Estimates, from a fitted model

Columns: ML-estimated coefficient of thermal expansion [10⁻⁶/K]; ML-estimated compression modulus [gigapascals]; ML-estimated energy of formation [eV atom⁻¹]
S2SiH4O10 24.2 31.6 -1.62
KHo(WO4)2 10.3 113 -2.72
SrF6Se10 25.6 21.5 -1.13
Hf3Mo 6.5 119 -0.09
Ta5SiAs2 7.9 213 -0.58
LiScAl3NiF15 12.1 73 -3.60
MnB2O4 6.0 193 -2.61
orthorhombic KYCO3F2 [Fddd] 18.8 53 -2.95
Na24Ga136 21.2 46.9 -0.11
Zn2FeH6 22.4 73 -0.03
TiC0.799N0.141 8.5 243 -1.11
NH4H2SbO4 25.5 20.0 -0.90
Ca2Ge2MgO7 8.7 90 -2.73
BeCN2 10.4 109 -0.49
Ti3Si0.9Ge0.1C2 9.0 183 -0.90
cubic HfSiPd2 [Fm-3m] 12.3 168 -0.88